Estimates, from a fitted model

# ML-estimated lattice part of the thermal conductivity [W/(m K)]; ML-estimated room-temperature thermal conductivity [W/(cm K)]; ML-estimated volume per atom V₀ [Å³]; ML-estimated temperature of fusion [K]; ML-estimated bulk modulus [gigapascals]
Bi2SeBr = 0.77 0.0067 32 753 36
NiSi3 = 15.0 0.291 14.7 1127 130
Ba0.25Sr0.75MnGe = 2.67 0.0247 25 1465 45
Zr1.12Co0.049Ir0.931Sb0.9 = 7.2 0.070 20 2073 160
ClCoSn = 2.88 0.0244 18.9 983 76
ScGeS3 [R-3] = 4.30 0.0350 22 1324 41
rhombohedral Ge0.99Ti0.0194Sn0.0006Te [R3m, rhombohedral] = 1.67 0.0162 27 869 36
MgP2Ge = 17.0 0.215 22 1318 71
CuPRh = 2.82 0.129 12.9 1342 170
BaHgSb = 0.92 0.0112 33 1183 37
HoSbPd = 5.3 0.0268 23 1783 100
NdCu2Ge0.7As1.3 = 2.69 0.134 17.7 1454 90
Ni2Ti2KS13 = 2.82 0.0184 21 951 32
Ce0.89Ni3.92Pt0.08Bi12.02 = 1.01 0.062 26 825 62
Sn3Au3Sr = 0.91 0.189 24 944 71
hexagonal Co12Hf2P7 [P-6, hexagonal] = 5.2 0.0345 11.7 1639 210